Machine-learning estimates for possibly hypothetical materials (not simulated directly):

Crystal & Symmetry & Case & Functional & Remark & Result \\
\hline
monoclinic Ag$_{3}$O$_{6}$PtV$_{2}$ & C2/m, No. 12 & - & ML-r²SCAN & - & F$_{vib}$(298 K) 25 meV/atom \\
CaAg(001)/BaSrTi$_{2}$O$_{6}$(100) [perovskite (110)] interface & - & - & ML-r²SCAN+rVV10 & - & interfacial dipole energy -0.9 eV \\
Hf2TiAgN & P4/mmm & - & ML-r²SCAN & - & density of states at the Fermi level 0.39 per eV per atom \\
tetragonal ordered Cd$_{0.5}$Zn$_{0.5}$S & P$\bar{4}$m2, No. 115 & Zn$_\text{Cd}$, under the most favorable growth conditions for the defect & ML-r²SCAN with HSE06 band edges & further charges may be stable & formation energy at the VBM for charge state 0 0.0 eV \\